Within ML-r2SCAN+rVV10, amorphous In₀.₅₃B₀.₂₉Si₀.₁₈O₁.₅₉ (remark: a learned potential made the glass) is found to have a formation energy E_f of -2.23 eV atom⁻¹.
Within ML-r2SCAN+rVV10, amorphous Bi19Se81 (remark: a learned potential made the glass) is found to have a formation energy E_f of -0.04 eV atom⁻¹.